Surrogate-model predictions

[estimated r²SCAN] BeO [P63mc], Ga migration by the interstitial mechanism, wurtzite, charge +1: migration barrier = 0.95 eV
[estimated HSE] zinc-blende aluminum arsenide [F-43m], Ge_i diffusion, doubly negative: migration barrier = 1.05 eV
[ML-estimated r²SCAN] HfO2 [P21/c], In migration by the interstitial mechanism, monoclinic, charge +3: migration barrier = 2.37 eV
[surrogate HSE] tetragonal stannous oxide [P4/nmm], Pd_i diffusion, net charge 0: migration barrier = 0.72 eV